Estimated by a model fitted to DFT

compound, symmetry, case, functional, result
"crystalline InGaZnO4, with Ga and Zn ordered in rows", -, La on Ga's site next to interstitial O, ML-predicted HSE06, "complex binding energy, La_Ga(0) + O_i(-2) → La_Ga–O_i(-2) 0.72 eV"
monoclinic ZrO2, -, single Cd atom replacing Zr next to W substituting for Zr, ML-estimated HSE06, Fermi-level-dependent binding energy at mid-gap 1.14 eV
α-quartz SiO2, -, P occupying one Si site as a nearest neighbour of the Zn-on-Si substitution, surrogate HSE06, Fermi-level-dependent binding energy at mid-gap 2.47 eV
silicon, -, P on Si's site next to interstitial Co, ML-estimated HSE06, binding energy (positive if they attract) (between neutral defects) 0.24 eV
HfZrO4, Pc, "Ge_Zr-Li_Hf complex, an ordered alloy", ML-HSE06, binding energy of the neutral pair 0.72 eV
rhombohedral LaAlO3, -, Be occupying one Al site next to the Ge_La substitutional defect, surrogate HSE06, E_B (neutral) 3.57 eV
hexagonal La2O3, P-3m1, Mo on La's site next to Si on La's site, surrogate HSE06, binding energy evaluated at mid-gap 0.38 eV
bulk hexagonal BN, -, Mn substituting for B paired with substitutional Sc on the B sublattice, ML-predicted HSE06, pair binding energy at total charge -2 0.28 eV